Estimates for ideal, clean interfaces

Crystal & Method & Remark & Result \\
\hline
tetragonal Ba$_2$PbO$_4$(001) on top of tetragonal ZrO$_2$(100) & estimated r2SCAN+rVV10 & - & interface separation energy 1.35 J m-2 \\
tetragonal SmSF(001) on top of rhombohedral NaInS$_2$(10$\bar{1}$4) & estimated r2SCAN+rVV10 & - & interface separation energy 0.84 J m-2 \\
cubic Co$_2$FeSi(110) on top of tetragonal NaMgAs(101) & estimated r2SCAN+rVV10 & this method failed a lab check: work of separation & interface separation energy 1.22 J m-2 \\
TaN(10$\bar{1}$1) [P$\bar{6}$m2] on top of cubic HfMo$_2$(100) & estimated r2SCAN+rVV10 & - & interface separation energy 4.52 J m-2 \\
trigonal Ti$_3$O(10$\bar{1}$1) on top of orthorhombic CoB(001) & estimated r2SCAN+rVV10 & - & interface separation energy 5.28 J m-2 \\
tetragonal NbAs(101) on top of rhombohedral TlSbTe$_2$(10$\bar{1}$4) & estimated r2SCAN+rVV10 & this method failed a lab check: work of separation & interface separation energy 1.66 J m-2 \\
Pm-3m ThTe(110) on P4/nmm WO3(001) & estimated r2SCAN+rVV10 & this method failed a lab check: work of separation & interface separation energy 2.38 J m-2 \\
Fd-3m YRh2(100) on Fd-3m LaPt2(100) & estimated r2SCAN+rVV10 & - & interface separation energy 4.33 J m-2 \\
cubic V$_3$Sb(110) on top of hexagonal Pt$_2$Ge(10$\bar{1}$1) & estimated r2SCAN+rVV10 & - & interface separation energy 5.09 J m-2 \\
Cmcm ZrTe5(010) on Im-3m Nb(111) & estimated r2SCAN+rVV10 & - & interface separation energy 2.16 J m-2 \\
Cu(001)–anti-CdI2-structured Nb$_2$C(01$\bar{1}$2) interface & estimated r2SCAN+rVV10 & this method has passed no lab check, and failed one on pairs that react & work of interfacial separation per unit area 3.17 J m-2 \\
cubic BaF$_2$(110) on top of cubic CsH(110) & estimated r2SCAN+rVV10 & - & interface separation energy 0.67 J m-2 \\
R-3 Mo3Te4(10-11) on Fm-3m ScB12(110) & estimated r2SCAN+rVV10 & - & interface separation energy 1.35 J m-2 \\
tetragonal Pt$_3$Ge(101) on top of cubic NaCl(100) & estimated r2SCAN+rVV10 & this method failed a lab check: work of separation & interface separation energy 0.44 J m-2 \\
cubic Al(110) on top of orthorhombic CdP$_2$(100) & estimated r2SCAN+rVV10 & this method failed a lab check: work of separation & interface separation energy 0.9 J m-2 \\
orthorhombic Sr$_2$Nb$_2$O$_7$(010) on top of tetragonal TmOI(001) & estimated r2SCAN+rVV10 & - & interface separation energy 0.3 J m-2 \\